Task: estimate the ML-r2SCAN meta-GGA result for the (0001) surface of YAl2Ge2 (#164).
Answer: average surface stress (fxx + fyy)/2 (positive in tension) 1.8 N/m

Task: estimate the ML-r2SCAN meta-GGA result for the (301) surface of Ti5Ge4 (#62).
Answer: average surface stress (fxx + fyy)/2 (positive in tension) 1.7 N/m

Task: estimate the ML-r²SCAN+U result for the (10-11) surface of BeNiO2 (#166).
Answer: average surface stress (fxx + fyy)/2 (positive in tension) -0.4 N/m

Task: estimate the ML-r2SCAN meta-GGA result for the (001) surface of Ti4MnN3 (#139).
Answer: average surface stress (fxx + fyy)/2 (positive in tension) 3.8 N/m

Q: What does ML-r2SCAN meta-GGA give for the (010) surface of SmLiO2 (#14)?
A: The average surface stress (fxx + fyy)/2 (positive in tension) is 0.3 N/m.

Q: What does ML-r2SCAN meta-GGA give for the (001) surface of Co2PdGe3 (#115)?
A: The average surface stress (fxx + fyy)/2 (positive in tension) is 1.1 N/m.

Task: estimate the ML-r2SCAN meta-GGA result for the (010) surface of Zn3Ni4Ge3Rh2 (#25).
Answer: average surface stress (fxx + fyy)/2 (positive in tension) 2.4 N/m

Q: What does ML-r2SCAN meta-GGA give for the (001) surface of Nb2CoP (P21/m)?
A: The average surface stress (fxx + fyy)/2 (positive in tension) is 1.8 N/m.